Approximate values: calculated results with some random noise added.

For the C-H pair (C_O–H_i) in polar orthorhombic HfO2 (Pca21), the binding energy of the complex for neutral pair from neutral constituents (energy cost of separating the pair) at the approximate HSE06 level of theory is about 3.74 eV.
The predicted binding energy of the complex for neutral pair from neutral constituents (energy cost of separating the pair) for the La-H pair (La_Hf–H_i) in zircon-type HfSiO4, using approximate HSE06, is 6.1 eV.
Approximate HSE06 puts the binding energy of the complex for neutral pair from neutral constituents (energy cost of separating the pair) for Lu on Hf's site next to interstitial Li in monoclinic HfO2 (P21/c) at about 5.45 eV.
For O on As's site next to interstitial H in zinc-blende GaAs (F-43m), we find the approximate HSE06 binding energy of the complex for neutral pair from neutral constituents (energy cost of separating the pair) to be 2.7 eV.
The binding energy of the complex for neutral pair from neutral constituents (energy cost of separating the pair) that approximate HSE06 assigns to the vacancy-F pair (v_Ca–F_i) in fluorite CaF2 (remark: the host may rearrange around v_Ca(0)) is 0.84 eV.
For the binding energy of the complex for neutral pair from neutral constituents (energy cost of separating the pair) of the C-vacancy pair (C_S–v_S) in 2H-MoS2, approximate HSE06 yields 1.5 eV.
In the case of Hf on In's site next to Mo on In's site in bixbyite In2O3 (Ia-3), the binding energy of the complex for neutral pair from neutral constituents (energy cost of separating the pair) from approximate HSE06 is 0.23 eV.
[approximate HSE06] The binding energy of the complex for neutral pair from neutral constituents (energy cost of separating the pair) for the C-Mg pair (C_Ga–Mg_Ga) in wurtzite GaN is 3.78 eV.
For reference, the approximate HSE06 binding energy of the complex for neutral pair from neutral constituents (energy cost of separating the pair) for the Y-Zr pair (Y_Al–Zr_Al) in 2H-AlN is about 0.52 eV.
The approximate HSE06 result for the binding energy of the complex for neutral pair from neutral constituents (energy cost of separating the pair) of the Zr-O pair (Zr_In–O_i) in bixbyite In2O3 is about 0.60 eV.
With approximate HSE06, the binding energy of the complex for neutral pair from neutral constituents (energy cost of separating the pair) for Sb on Ge's site next to Si on Ge's site in diamond-cubic Ge (Fd-3m) is about 0.2 eV.
